# A fitted model's guesses for known or invented materials (not simulated directly)

| Compound | Symmetry | System | Functional | Remark | Result |
|---|---|---|---|---|---|
| Al₁₁Ni₄ | P1̄ | - | ML-r²SCAN | - | resistivity at 300 K 15.1 μΩ cm |
| Ag₃SbCd₂O₆ | C2/m | V_Sb defect | ML-r²SCAN with HSE06 band edges | further charges may be stable | transition level above valence band (+1/0) 0.50 eV |
| LiCs₃Se₄ | Immm | - | ML-r²SCAN+rVV10 | - | formation energy -1.11 eV per atom |
| CH₄N₆ | P2₁/c | - | ML-r²SCAN+rVV10 | - | mean electron effective mass 9.1 electron masses |
| Cd₂ZnSeS₂ | Cmc2₁ | - | ML-r²SCAN+rVV10 | without LO-TO splitting | highest zone-center phonon frequency 305 cm⁻¹ |
| Sc(CH₃PO₃)F·H₂O (001) surface | P2₁2₁2₁ | from the bulk band edges | ML-HSE06 | - | ionization potential 8.37 eV |
| Bi₃AgPa₃Ba₁₁As₉ | P6₃/mcm | - | ML-HSE06 | - | electronic permittivity 10.7 |
| amorphous Te90Ta10 oxide | - | - | ML-r²SCAN+rVV10 | a learned potential made the glass | formation energy -1.30 eV/atom |
| cubic ZnSe (100) with a rhombohedral LaCuO₃ (101̄4) overlayer | - | - | ML-r²SCAN+rVV10 | this method failed a lab check | work of separation 1.31 J/m² |
| melt-quenched amorphous SiO₂–La₂O₃–Al₂O₃–Ta₂O₅ (58.2 mol% SiO₂, 25.5 mol% La₂O₃, 12.1 mol% Al₂O₃, 4.3 mol% Ta₂O₅) | - | - | ML-r²SCAN | a learned potential made the glass | formation energy -3.29 eV/atom |
| V₃Zn₂O₈ | C2/m | - | ML-r²SCAN+U | - | hole mass 4.4 m_e |
| Cs₄As₂Se₉ | C2/c | - | ML-r²SCAN+rVV10 | - | predicted band gap 1.50 eV |
| C₆H₁₃FO₅ | P2₁ | - | ML-HSE06 | - | predicted band gap 7.34 eV |
| PdCuTe₃ | P2₁/m | - | ML-r²SCAN+rVV10 | - | formation energy -0.16 eV per atom |
| C₇H₅BrCl₂O₂ | P1̄ | single Cl ↔ Br site swap, charge: 0 | ML-r²SCAN | - | energy to exchange two nearby atoms 0.31 eV |
| amorphous Ag28Hf61Se11 | - | - | ML-r²SCAN+rVV10 | a learned potential made the glass | density 12.42 g/cm³ |
| Na₂ScSi₄O₁₁·2H₂O | P2₁/c | - | ML-r²SCAN | - | formation energy -2.49 eV per atom |
| film of orthorhombic Pd₃B (001) on tetragonal Ba₂SnO₄ (001), coincidence cell 2 | - | - | ML-r²SCAN+rVV10 with HSE06 band edges | this method failed a lab check | electron barrier 1.73 eV |
| F-43m SiGe(110) on Cmcm TlI(010) | - | - | ML-r²SCAN+rVV10 | this method failed a lab check | work of separation 0.50 J/m² |
| amorphous Ge24Ga20Te56 | - | - | an ML model of a learned potential | - | density 5.21 g/cm³ |
| AlGe₂Se | R3̄m | Ge_Al defect | ML-r²SCAN with HSE06 band edges | further charges may be stable | transition level above valence band (+1/0) 0.75 eV |
| Hg0.5Zn0.5S/AlAs0.75P0.25 on GaAs(110) | - | - | ML-HSE06 + SOC | this method failed a lab check | electron barrier from the first layer into the second 0.94 eV |
| CdSe₀.₁₂₅S₀.₈₇₅/In₀.₁₂₅Ga₀.₈₇₅As₀.₃₁₂₅Sb₀.₆₈₇₅ heterojunction on a (001) InP substrate | - | - | ML-HSE06 + SOC | this method failed a lab check | electron barrier from the first layer into the second 0.44 eV |
| ReSi on 4H-SiC(000-1) | - | - | ML-r²SCAN | - | interface energy 1.94 J/m² |